Machine-learning estimates, not calculations

The complex formed by substitutional B on the Ca site and Mn in an interstitial position in fluorite CaF2 was studied in ML-predicted DFT-HSE06 (remark: shallow levels aren't counted), where its donor level (+1/0) above Ev equals 6.94 eV.
The complex formed by substitutional Ag on the Ga site and a Ga self-interstitial in beta-Ga2O3 [C2/m, No. 12] was studied in surrogate DFT-HSE06, where its Eb (> 0 is attractive) for neutral pair from neutral constituents equals 7.08 eV.
Be on In's site next to interstitial Na in bixbyite In2O3 [Ia-3] was studied in estimated DFT-HSE06, where its Eb (> 0 is attractive) for Be_In× + Na_i• -> (Be_In–Na_i)• equals 0.58 eV.
Mg on Al's site next to Nb on Al's site in α-Al2O3 [R-3c] was studied in estimated DFT-HSE06, where its Eb (> 0 is attractive) for Mg_Al′ + Nb_Al• -> (Mg_Al–Nb_Al)× equals 0.56 eV.
Within ML-DFT-r2SCAN, diffusion of Al-site Ba via Al vacancies in AlAs [F-43m, No. 216] (zinc-blende, net charge -4) is found to have a migration barrier of 2.34 eV.
Within ML-estimated DFT-r2SCAN, Sc hopping between interstitial positions in ZrSiO4 [I4_1/amd, No. 141] (zircon-type, singly positive) is found to have a migration barrier of 0.24 eV.
Within estimated DFT-HSE06, Sn on Mg's site next to a vacancy of O in MgO [Fm-3m] (remark: shallow levels aren't counted) is found to have a double acceptor level (−1/−2) below Ec of 0.13 eV.
Within ML-estimated DFT-HSE06, the complex formed by Cu in an interstitial position and N in an interstitial position in 4H-SiC is found to have an Eb (> 0 is attractive) for Cu_i• + N_i× -> (Cu_i–N_i)• of 0.87 eV.